Calculated results with some random noise added

approximate HSE06 gives interstitial S diffusion in CaF2 (space group Fm-3m) (fluorite-type, charge +2) a migration barrier (in all three dimensions) of 0.96 eV. approximate HSE06 predicts that the 1NN complex of Ta substituting for Hf with substitutional Al on the Hf site in polar orthorhombic HfO2 has a charge transition level (+1/0) below the conduction band minimum of 5.74 eV. approximate HSE06 gives the C_Al-Ga_Al pair in corundum (Al2O3) (remark: C_Al–Ga_Al(-5) can rearrange into a lower defect; C_Al–Ga_Al(-5) has rearranged away from the named sites; the host may rearrange around C_Al–Ga_Al(-5); some electrons of C_Al–Ga_Al(-5) may be the host's own; C_Al–Ga_Al(-5) may not be converged; the host may rearrange around C_Al(-3); some electrons of Ga_Al(-2) may be the host's own) a binding energy (positive if they attract) (C_Al(-3) + Ga_Al(-2) → C_Al–Ga_Al(-5)) of 1.23 eV. approximate HSE06 predicts that the Ti_Al-H_i complex in wurtzite AlN (space group P63mc) has an energy released by the reaction Ti_Al(+1) + H_i(-1) → Ti_Al–H_i(0) of 1.19 eV.